According to ML-HSE06, the (121) face of ordered MgTe0.2Se0.8 (I4/m) (from the bulk band edges) has an E_vac − E_VBM of 5.3 eV.

At the ML model of a dielectric-dependent hybrid + spin-orbit coupling level, the β-(AlxGa1−x)2O3 (x = 0.375)/β-(AlxIn1−x)2O3 (x = 0.75) heterojunction grown on β-Al1.25Ga0.75O3(−201) (remark: this method failed a lab check) shows a valence band discontinuity ΔE_v (positive if higher in β-Al0.75Ga1.25O3) of -0.2 eV.

At the ML-r2SCAN+U level, a neutral O vacancy in Rb5Cu5O8(O2)2 (C2/m) (O-rich) shows a defect formation energy of -0.1 eV.

At the ML-r²SCAN level, the (221) surface of LiAu3 (Pm-3m) shows a surface energy of 0.9 J m⁻².

According to ML-r²SCAN, Sr8Fe8O17 (C2/m) has a predicted band gap of 0.3 eV.

At the ML-r2SCAN+rVV10 level, PrLuSe3 (Cmcm) shows a m_e* of 0.5 m0.

According to ML-HSE06 + spin-orbit coupling, the In0.8125Ga0.1875As0.375P0.625/In0.375Ga0.625As0.375Sb0.625 heterojunction grown on GaAs(001) (remark: this method failed a lab check) has a valence band discontinuity ΔE_v (positive if higher in In0.8125Ga0.1875As0.375P0.625) of -1.0 eV.

At the ML-r²SCAN level, SrFeSn (Pmma) shows a formation energy from the elements of -0.3 eV per atom.

According to ML-r2SCAN+rVV10 with HSE06 band edges, F-43m CdTe(110) covered by R-3m KYS2(10-14) has a valence band discontinuity ΔE_v (positive if higher in KYS2) of -1.0 eV.

According to ML-r2SCAN+rVV10, amorphous In40Te33S27 (remark: a learned potential made the glass) has an E of 32 GPa.

According to ML-r²SCAN, the (103) face of KAcTiO4 (P4/nmm) (from the bulk band edges) has an E_vac − E_VBM of 5.2 eV.

At the ML-r2SCAN+rVV10 level, the (100) face of InO(OH) (Pnma) shows an E_vac − E_VBM of 7.0 eV.

At the ML-r2SCAN+rVV10 level, amorphous Ti0.09Te0.24S0.67 (remark: a learned potential made the glass) shows a dens. of 3.4 g/cm3.

At the ML-r2SCAN+D4 level, C5H8N4O2 (Pca21) shows a bulk modulus of 13 GPa.

At the ML-r2SCAN+rVV10 level, Y2In3Te8Pt4 (P-4m2) shows a modulus of rigidity of 22 GPa.

At the ML-r²SCAN level, CaSi2 on ZnSe(110) shows an interfacial energy γ of -1.2 J m⁻².

At the ML-HSE06 level, La2PuO5 (C2/c) shows a predicted band gap of 3.1 eV.

At the ML-r2SCAN+rVV10 level, Ba4Sn3O10 (I4/mmm) shows a modulus of rigidity of 77 GPa.

At the ML-HSE06 + spin-orbit coupling level, the InxGa1−xAs (x = 0.4375)/AlxGa1−xAs (x = 0.0625) heterojunction grown on InAs(001) (remark: this method failed a lab check) shows a conduction band discontinuity ΔE_c (positive if higher in Al0.0625Ga0.9375As) of 0.2 eV.

At the ML-r2SCAN+U level, Cu2Al3O8 (C2/m) (remark: without LO-TO splitting) shows a highest optical phonon frequency at Γ of 777 1/cm.

At the ML-r²SCAN level, a crystalline Ni3Pt gate on a-HfO2, interfacial oxygen 4.5 nm⁻² (remark: a learned potential made the glass; this method failed a lab check) shows an effective work function of the metal on the dielectric of 5.6 eV.

At the ML-r²SCAN level, the (0001) face of LiGe3Se6 (P-3m1) shows an E_ads of CO (r2SCAN) of -0.1 eV.

At the ML-r²SCAN level, the (103) face of Mg3SeO2 (Immm) shows a surface energy of 0.7 J m⁻².

According to ML-HSE06, SrAlB3O7 (Cmme) has an ion-clamped dielectric constant of 3.0.